Approximate values from a learned model for real and hypothetical materials:

According to ML-r2SCAN+rVV10 with HSE06 band edges, Pt on Bi's site in BaMg5Bi4 (P-3m1) (in the growth that favours it most) (remark: further charges may be stable) has a midgap formation energy of 1.59 eV.
At the ML-r2SCAN with HSE06 band edges level, a Cd self-interstitial in HgCd2O3 (R-3m, #166) (growth conditions most conducive to defect formation) (remark: further charges may be stable) shows a midgap formation energy of 1.18 eV.